Estimates only: a machine-learned model predicted what each named method would give, and no value below is a calculation or measurement. Some random noise has been added.

With the ML-predicted HSE06 functional, the defect binding energy (pair and separate parts all uncharged, positive means bound) for B occupying one Si site as a nearest neighbour of the Zr_i defect in Si works out to 1.6 eV.
Based on ML-predicted HSE06, the pair binding energy (neutral charge states, negative if unbound) for the Zn-on-Si substitution next to the Ni_Si substitutional defect in SiGe, ordered as zinc blende (the real alloy is random) is estimated at about 0.1 eV.
The ML-predicted HSE06 defect binding energy (pair and separate parts all uncharged, positive means bound) for C occupying one Si site and one Y atom in place of a host Si atom side by side in SiGe (F-43m) is 0.49 eV.
The pair binding energy for a pair of adjacent defects in silicon comprising one Ta atom in place of a host Si atom and substitutional Ni (remark: all defects neutral), according to ML-predicted HSE06, is 2.3 eV.
The value we adopt for the ML-predicted HSE06 neutral-pair binding energy (positive when the pair is more stable than its separate neutral parts) of W at an interstitial site directly beside a substitutional Sn atom in Si is about 0.39 eV.
ML-predicted HSE06 puts the binding energy (cost of moving the two defects far apart, all species neutral) for a pair of adjacent defects in Ge comprising a substitutional Mo atom and one Cd atom in place of a host Ge atom at 0.3 eV.
For a system consisting of substitutional N on the Si site next to substitutional vanadium on the Si site in Si (remark: all defects neutral), the ML-predicted HSE06 binding energy is 2.3 eV.
Note on Hf on the Ge sublattice in the first coordination shell of an extra F atom between lattice sites in Ge: defect binding energy (pair and separate parts all uncharged, positive means bound) with ML-predicted HSE06 is 2.02 eV.
The ML-predicted HSE06 result for the neutral-pair binding energy of a single Ge atom replacing Si paired with substitutional Mn at nearest-neighbour distance in Si is about 0.1 eV.
For C occupying one Si site paired with one Pd atom in place of a host Si atom at nearest-neighbour distance in SiGe (F-43m), the ML-predicted HSE06 binding energy (cost of moving the two defects far apart, all species neutral) is -0.04 eV.
Density functional theory with ML-predicted HSE06 puts the overall cluster binding energy (all species neutral, positive when more stable than the fully separated parts) for a complex of one vacancy and two Ga and one Al on adjoining lattice sites in Ge (Fd-3m) at 1.4 eV.
Method: ML-predicted HSE06; property: interstitial trapping energy (energy before capture minus energy after, neutral charge states throughout); structure: the complex formed when an extra O atom between lattice sites joins a monovacancy with three Sb substituted in its first shell in germanium; value: 1.0 eV.
In the ML-predicted HSE06 description of a single Re atom replacing Si next to Ag at an interstitial site in SiGe (F-43m), the pair binding energy (neutral charge states, negative if unbound) is 0.9 eV.
Based on ML-predicted HSE06, the pair binding energy (energy of the isolated neutral defects minus that of the neutral pair) for H substituting for Ge in the first coordination shell of Re on the Si sublattice in SiGe, ordered as zinc blende (the real alloy is random) is estimated at 2.3 eV.
Checked the ML-predicted HSE06 defect binding energy (pair and separate parts all uncharged, positive means bound) for a complex of the Pt-on-Ge substitution and a vacancy left by a missing Si atom at nearest-neighbour separation in SiGe, ordered as zinc blende (the real alloy is random) and got about 1.89 eV.
Q: What is the ML-predicted HSE06 defect binding energy (pair and separate parts all uncharged, positive means bound) for Co occupying one Si site immediately neighbouring substitutional Zr in silicon? A: about 1.6 eV.
In the ML-predicted HSE06 description of the N interstitial added to a monovacancy with four Zn substituted in its first shell in Ge, the interstitial binding energy (relative to the existing neutral cluster and a distant neutral interstitial, positive if bound) is 3.6 eV.
